Estimated by a model fitted to DFT

- FeSe₂ (001) (Pnnm)/Ba₃In₂O₆ (001) (I4/mmm) stack: ML-predicted r2SCAN+rVV10 work of separation W_sep 0.6 J/m2
- HfO₂ (001) (P4₂/nmc)/Zr₃GeO₈ (101) (I-42m) stack: ML-predicted r2SCAN+rVV10 work of separation W_sep 1.83 J/m2
- NbBO₄ (110) (I4₁/amd)/AcOBr (001) (P4/nmm) stack: ML-predicted r2SCAN+rVV10 work of separation W_sep 0.63 J/m2
- ErSb (100) (Fm-3m)/LaS (100) (Fm-3m) stack: ML-predicted r2SCAN+rVV10 work of separation W_sep 1.52 J/m2
- PdTe (10-10) (P6₃/mmc)/ScF₃ (110) (Pm-3m) stack: ML-predicted r2SCAN+rVV10 (remark: this method failed a lab check: work of separation) work of separation W_sep 0.33 J/m2
- LaCuO₃ (11-20) (R-3c)/ThNi₂ (10-10) (P6/mmm) stack: ML-predicted r2SCAN+rVV10 work of separation W_sep 5.89 J/m2
- Mo₂GaC (0001) (P6₃/mmc)/CuAlS₂ (101) (I-42d) stack: ML-predicted r2SCAN+rVV10 (remark: this method failed a lab check: work of separation) work of separation W_sep 2.45 J/m2
- P-3m1 Ag2BaS2(0001) on I-42d CuGaS2(110): ML-predicted r2SCAN+rVV10 work of separation W_sep 0.65 J/m2
- P4/mmm NbRu(101) on Fd-3m SrPd2(100): ML-predicted r2SCAN+rVV10 work of separation W_sep 2.91 J/m2
- Ti₂AlC (0001) (P6₃/mmc)/Li₃Sb (111) (Fm-3m) stack: ML-predicted r2SCAN+rVV10 (remark: this method failed a lab check: work of separation) work of separation W_sep 1.62 J/m2
- Cu₃NbSe₄ (110) (P-43m)/KNdTe₂ (10-14) (R-3m) stack: ML-predicted r2SCAN+rVV10 work of separation W_sep 0.64 J/m2
- Pm-3m NbIr3(100) on P-4m2 AlInP2(112) [zincblende (110)]: ML-predicted r2SCAN+rVV10 (remark: this method failed a lab check: work of separation) work of separation W_sep 3.7 J/m2
- YGe (010) (Cmcm)/La₂O₂Te (102) (I4/mmm) stack: ML-predicted r2SCAN+rVV10 (remark: this method failed a lab check: work of separation) work of separation W_sep 1.14 J/m2
- Cu₃Au (111) (Pm-3m)/TbNiSb (100) (F-43m) stack: ML-predicted r2SCAN+rVV10 (remark: this method failed a lab check: work of separation) work of separation W_sep 2.17 J/m2
- Ti₂GaC (0001) (P6₃/mmc)/GaP (100) (F-43m) stack: ML-predicted r2SCAN+rVV10 (remark: this method failed a lab check: work of separation) work of separation W_sep 3.64 J/m2
- I4/mmm WSi2(101) on F-43m CuI(110): ML-predicted r2SCAN+rVV10 (remark: this method failed a lab check: work of separation) work of separation W_sep 0.95 J/m2